Estimates, from a fitted model

# ML-estimated relative permittivity; ML-estimated room-temperature thermal conductivity [W/(m K)]; ML-estimated atomic volume [Å³ per atom]; ML-estimated Debye temperature [K]; ML-estimated bulk modulus [GPa]
AlNd3O6 15.9, 2.79, 14.55, 412, 138
Ba2SiO5 12.3, 1.96, 16.11, 333, 78
Cs3SiTe3 (C2/c, No. 15) 7.7, 0.53, 44.0, 114, 12.4
LiAlSiS4 (R-3) 6.9, 3.02, 21.0, 357, 35.4
GaLi3P2O8 6.7, 2.66, 10.93, 536, 61
TaAgH6 13.4, 10.9, 8.36, 270, 52
ordered Ga0.5In0.5F3 6.1, 5.5, 13.14, 350, 22.9
FeCs2O2 10.5, 1.16, 23.7, 177, 30.2
Na8Mg3Si3Hg2P10 13.2, 1.58, 21.8, 308, 44.1
Cu3Mn7O27Pr6Ta2 22.0, 2.46, 11.77, 420, 144
FeBa3P2O9 11.3, 2.02, 14.50, 361, 81
K2HClO 6.1, 1.48, 20.9, 250, 20.2
Eu3Ce2In6O15 19.3, 2.85, 14.01, 381, 146
Ti2N2O 43.3, 7.7, 11.14, 628, 197
Ga3Zn2Mg4F21 6.1, 4.14, 11.40, 484, 84
YSr4N3O10 10.2, 1.28, 14.71, 339, 59